These calculated values have been blurred a little, so none is exact

silicon, substitutional Ga on the Si sublattice next to a Ni atom at an interstitial site by approximate HSE06 => neutral complex dissociation energy 0.7 eV
monoclinic HfO2, Sn_Hf substitutional defect next to one Ba atom in place of a host Hf atom by approximate HSE06 => pair binding energy (Ba_Hf(-1) + Sn_Hf(0) → Ba_Hf–Sn_Hf(-1)) 0.72 eV
4H-SiC (P63mc), C_Si-Ti_Si complex by approximate HSE06 => binding energy (positive if they attract) (between neutral defects) 0.21 eV
β-Ga2O3, Mg on Ga's site next to Zn on Ga's site by approximate HSE06 (remark: the host may rearrange around Mg_Ga–Zn_Ga(+1)) => equilibrium binding energy at the host's own trapped hole's level 0 eV
wurtzite GaN (P63mc), nearest-neighbor pair of In substituting for Ga and substitutional F on the N sublattice by approximate HSE06 => binding energy (positive if they attract) (between neutral defects) 0.77 eV
α-Al2O3 (R-3c), N_O substitution beside a Hf_Al substitution by approximate HSE06 (remark: Hf_Al–N_O(+4) may not be converged) => charge-conserving binding energy for Hf_Al(+1) + N_O(+3) → Hf_Al–N_O(+4) -1 eV
hexagonal La2O3, N on O's site next to N on O's site by approximate HSE06 (remark: a level of N_O–N_O may be missing) => binding energy (Fermi level at the conduction band's bottom) -0.33 eV
HfZrO4 (Pc), complex of substitutional scandium on the hafnium sublattice and yttrium at a zirconium site, an ordered alloy by approximate HSE06 => Fermi-level-dependent binding energy at the conduction band's bottom -0.31 eV
rock-salt MgO, 1NN complex of an extra H atom between lattice sites with interstitial H by approximate HSE06 => energy released by the reaction H_i(-1) + H_i(-1) → H_i–H_i(-2) -0.13 eV